{"compound": "amorphous Si0.63Zr0.37Ox", "method": "ML-r2SCAN+rVV10", "remark": "a learned potential made the glass", "Young's modulus (Y) [GPa]": 75}
{"compound": "amorphous Se0.66Ge0.2Sb0.14", "method": "ML-r2SCAN+rVV10", "remark": "a learned potential made the glass", "Young's modulus (Y) [GPa]": 15.9}
{"compound": "amorphous Si83Al17 oxynitride with 68% N", "method": "ML-r2SCAN+rVV10", "remark": "a learned potential made the glass", "Young's modulus (Y) [GPa]": 204}
{"compound": "Si–C–H glass (56 at.% Si, 37 at.% C and 7 at.% H, 2.944 g/cc)", "method": "ML-r2SCAN+rVV10", "remark": "a learned potential made the glass", "Young's modulus (Y) [GPa]": 259}